C8H21NO3Se (P-1), (-112) surface, from the bulk band edges | ML-HSE06 | ionisation energy: 6.2 eV
DyWO4Cl (P-1), (010) surface plane, from the bulk band edges | ML-HSE06 (remark: 4f levels left out) | ionisation energy: 8.9 eV
AgNd3S5 (C2/m), (001) surface plane, from the bulk band edges | ML-HSE06 (remark: 4f levels left out) | ionisation energy: 5.8 eV
ScPSe3S (P-1), (010) surface plane, from the bulk band edges | ML-HSE06 | ionisation energy: 6.6 eV
Ra3SrO4 (Cmmm), (130) surface, from the bulk band edges | ML-r2SCAN | ionisation energy: 2.9 eV
AcCuO2 (P63/mmc), (10-12) surface plane, from the bulk band edges | ML-r2SCAN | ionisation energy: 4.3 eV
ZrF4 (I41/a), (211) surface, from the bulk band edges | ML-HSE06 | ionisation energy: 11.9 eV
BeCuP (Pnma), (210) surface plane, from the bulk band edges | ML-HSE06 | ionisation energy: 4.7 eV
MgSbPO6 (P-31c), (10-12) surface plane, from the bulk band edges | ML-HSE06 | ionisation energy: 9.3 eV
scandium disilicate (P21/c), (100) surface plane, from the bulk band edges | ML-r2SCAN | ionisation energy: 8.3 eV
Bi3S4Cl (C2/m), (40-3) surface plane, from the bulk band edges | ML-r2SCAN+rVV10 | ionisation energy: 6.1 eV
Cu2MoO6 (Pbcn), (001) surface plane, from the bulk band edges | ML-r2SCAN | ionisation energy: 7.5 eV